Estimated by a model fitted to DFT

surrogate HSE06 run on beta-Ga2O3 (space group C2/m), vacancy of Ga next to interstitial Cr (remark: shallow levels aren't counted) finished: transition level above valence band (0/-1) = 2.22 eV
estimated HSE06 run on c-boron nitride, (Al_B + Na_B) complex (remark: shallow levels aren't counted) finished: transition level above valence band (0/-1) = 1.69 eV
ML-HSE06 run on elemental silicon, (Ba_Si + Cl_i) complex (remark: shallow levels aren't counted) finished: transition level above valence band (0/-1) = 0.86 eV
estimated HSE06 run on alpha-quartz silicon(IV) oxide (space group #154), (Cd_Si + Zr_Si) complex finished: binding energy (positive if they attract) (between neutral defects) = 0.88 eV
ML-HSE06 run on ordered Hf0.5Zr0.5O2 (space group #7), (La_Hf + Se_O) complex, ordered mixed crystal finished: binding energy (positive if they attract) (between neutral defects) = 1.26 eV
surrogate HSE06 run on bixbyite In2O3 (space group Ia-3), Ga on In's site next to interstitial N (remark: shallow levels aren't counted) finished: transition level above valence band (0/-1) = 2.44 eV
surrogate r2SCAN run on 4H-carborundum, interstitial vanadium diffusion, +2 charge state finished: migration barrier = 3.16 eV
estimated HSE06 run on α-aluminium oxide (space group #167), (B_Al + Co_i) complex finished: binding energy (positive if they attract) (Fermi level at the conduction band's bottom) = 1.86 eV